crystal	symmetry	system	theory	remark	result
crystalline Zr3AlN4 gate electrode on ZrO2, with 7 interfacial O atoms per nm²	-	-	ML-r²SCAN	a learned potential made the glass	unrelaxed work of adhesion 5.08 J/m2
In4LaBa	Pmma	-	ML-r²SCAN	-	predicted band gap 0.00 eV
Zr3HfSi2O12	P3m1	temp. 300 K	ML-r²SCAN	-	isotopically pure κph 5.3 W m⁻¹ K⁻¹
CoCuBa2O3S	P4/nmm	neutral cobalt vacancy (VCo), Co-rich conditions	ML-r²SCAN	-	defect formation enthalpy ΔHf 1.13 eV